{"compound": "RbTbSe2", "space_group": "R-3m", "method": "ML-r2SCAN shifted to the HSE06 gap", "real part of the complex refractive index at 589 nm": 2.39}
{"compound": "K3SrNi2F9", "space_group": "P-3m1, trigonal", "method": "ML-r2SCAN+U shifted to the HSE06 gap", "real part of the complex refractive index at 589 nm": 1.47}